Similarly, the ML-estimated Debye temperature Θ_D of ZnDy₂BaS₅ is 342 kelvins.